# Values estimated by a neural network for real and hypothetical materials

Crystal	Symmetry	Case	Functional	Result
Al2AgAu	#8	-	ML-r2SCAN	avg. Im ε_inter for λ from 800 to 2500 nm 36
Cd10SnGeS6O6	#12	300 K	ML-r2SCAN	lattice heat conductivity 1.2 W m⁻¹ K⁻¹
MnPd5	#12	-	ML-r2SCAN	saturation magnetic polarisation Js 0.57 T
Li2MnBiF11	#8	300 K	ML-r2SCAN+U	heat-capacity-weighted phonon–phonon linewidth in per cent of frequency 5.8